BaSrGe3 (Cmcm, orthorhombic) | ML-DFT-r2SCAN | interband ε2 at 0.75 eV 24.8
La4ScIn3Cu2Rh4 (R3m, rhombohedral) | ML-DFT-r2SCAN | ρλ product along the best axis 17.0 ×10⁻¹⁶ Ω m²